| Compound | Space group | Case | Functional | Remark | Result |
|---|---|---|---|---|---|
| pyrite copper disulfide | - | - | ML-r2SCAN meta-GGA | without LO-TO splitting | top zone-centre optical mode 486 1/cm |
| cubic Ho3Ti2Al3Cu14Ag2 | P-43m | - | ML-r2SCAN meta-GGA | - | E_form -0.24 eV per atom |
| Si/In0.0625Al0.9375As0.1875P0.8125 on GaP(001) | - | - | ML-HSE06 + spin-orbit coupling | this method failed a lab check | conduction-band offset (second layer minus the first layer) 0.05 eV |
| In0.3125Ga0.6875As0.3125Sb0.6875/InxAl1−xAs (x = 0.9375) heterojunction, coherently strained to (110)-oriented Al0.4375Ga0.5625As | - | - | ML-HSE06 + spin-orbit coupling | this method failed a lab check | conduction-band offset (second layer minus the first layer) -0.25 eV |
| Cu3PSe4 (110) covered by TaC (100) | - | - | ML-r²SCAN+rVV10 with HSE06 band edges | this method failed a lab check | electron barrier height 0.39 eV |
| In2GeS4 | Pnma | B on Ge's site | ML-HSE06 hybrid DFT | further charges may be stable | (0/-) thermodynamic transition level above the valence band edge 1.02 eV |
| amorphous calcium-zinc-nitrogen-hydrogen (49 at.% Ca, 2 at.% Zn, 29 at.% N and 20 at.% H, density 1.649 g/cm³) | - | - | ML-r2SCAN meta-GGA | a learned potential made the glass | DC dielectric constant 12.0 |
| rhombohedral bismuth | R-3m | single tin impurity atom | ML-r²SCAN+rVV10 | - | solution enthalpy referenced to the pure solute element 0.24 eV |
| Si covered by amorphous Zn0.9Ta0.1O0.7N0.3 | - | - | ML-r²SCAN with hybrid band edges | a learned potential made the glass; this method failed a lab check | conduction-band offset (insulator minus the semiconductor) -0.54 eV |
| orthorhombic Zn7P10 | Fdd2 | oxygen atom occupying a phosphorus lattice site | ML-r²SCAN with HSE06 band edges | further charges may be stable | (0/-) thermodynamic transition level above the valence band edge 1.47 eV |
| orthorhombic Lu2VO5 | Pnma | - | ML-r²SCAN+U | - | modulus of elasticity in shear 76 GPa |
| orthorhombic ordered TbSb0.25As0.375P0.375 | I222 | - | ML-r2SCAN meta-GGA | - | bulk resistivity at room temperature 40.9 micro-ohm cm |